Values estimated by a neural network for possibly hypothetical materials (not first-principles results)

AlZr₃Ti₂ [P6₃/mmc], (101̄0) face by ML-r2SCAN -> work function 3.7 eV
Mn₂Ti₃GeV₆O₂₄ [R3], (011̄2) face by ML-r2SCAN -> specific surface energy 0.7 J/m^2
PrAgSn [P63mc], neutral Ag vacancy, Ag-rich by ML-r2SCAN -> energy of formation 0.8 eV
a-As₁₀Ge₉In₉Te₇₂ by ML-r²SCAN+rVV10 (remark: a learned potential made the glass) -> per-atom formation energy 0.0 eV per atom
In₀.₅₆₂₅Al₀.₄₃₇₅As/In₀.₅₆₂₅Ga₀.₄₃₇₅As heterojunction, pseudomorphic on GaSb(001) by ML-HSE06 + SOC (remark: this method failed a lab check) -> conduction band step from In₀.₅₆₂₅Al₀.₄₃₇₅As to In₀.₅₆₂₅Ga₀.₄₃₇₅As -0.5 eV
TlLi2Se3 [Cc] by ML-HSE06 -> predicted energy gap 1.2 eV
MnCaO₂ [P4/mmm], neutral vacant O site, O-rich conditions by ML-r2SCAN -> energy of formation 5.9 eV
Na₃K₈N₁₃ [R3̄m] by ML-r2SCAN -> Drude plasma energy ħΩ_p 0.9 eV